Learned estimates of DFT results for known or invented materials

Compound & Symmetry & Theory & CBM effective mass [m_0] \\
\hline
C6H10Pd2I2N2In2 & P-1 & ML-r²SCAN+rVV10 & 2.20 \\
KBi(CO$_{3}$)$_{2}$ & C2/c & ML-r²SCAN+U & 2.28 \\
Ra4Sr2Zn3Sb3As3 & P4 & ML-r²SCAN+rVV10 & 0.31 \\
Ga$_{14}$O$_{20}$S & P$\bar{1}$ & ML-r²SCAN & 0.28 \\
BaY$_{2}$TiO$_{6}$ & P2$_{1}$ & ML-r²SCAN & 5.4 \\
Ba$_{2}$Ca$_{4}$HfV$_{2}$O$_{13}$ & P$\bar{1}$ & ML-r²SCAN+U & 8.4 \\
SrTa$_{6}$O$_{16}$ & Amm2 & ML-r²SCAN & 0.87 \\
C$_{4}$H$_{14}$Br$_{4}$N$_{2}$Pd & P2$_{1}$/c & ML-r²SCAN+rVV10 & 1.29 \\
Ba2CaIn2P4 & Cc & ML-r²SCAN+rVV10 & 0.40 \\
BaAl$_{4}$O$_{7}$ & Pmn2$_{1}$ & ML-r²SCAN & 0.44 \\
CuBe$_{2}$AlS$_{4}$ & I$\bar{4}$ & ML-r²SCAN, without spin-orbit coupling, over all directions & 0.48 \\
HfZrGeO$_{6}$ & P321 & ML-r²SCAN & 1.26 \\
Cs$_{4}$SI$_{2}$ & I4/mmm & ML-r²SCAN+rVV10 & 0.40 \\
SrSnSi$_{3}$O$_{9}$ & P$\bar{6}$c2 & ML-r²SCAN & 0.52 \\
RbSb(SO4)F2 & Pna21 & ML-r²SCAN & 2.76 \\
FrYCuBr$_{6}$ & P1 & ML-r²SCAN+rVV10 & 8.4 \\
Pb$_{4}$BiV$_{3}$O$_{13}$ & R3m & ML-r²SCAN & 3.2 \\
Rb4Np3PuS8 & R-3m & ML-r²SCAN+rVV10 & 5.3 \\
ZrSn$_{2}$F$_{8}$ & C2/m & ML-r²SCAN+U & 2.07 \\
NaNpTiS$_{6}$ & P3$_{2}$21 & ML-r²SCAN & 11.5 \\
NaBH$_{4}$ & R3 & ML-r²SCAN & 0.84 \\
BiCu$_{2}$SbS$_{4}$ & P3m1 & ML-r²SCAN & 0.37 \\
K$_{4}$Li$_{2}$Sn$_{2}$SeS$_{6}$ & R3 & ML-r²SCAN+rVV10 & 0.49 \\
Pa$_{2}$SnO$_{6}$ & P$\bar{1}$ & ML-r²SCAN & 9.5 \\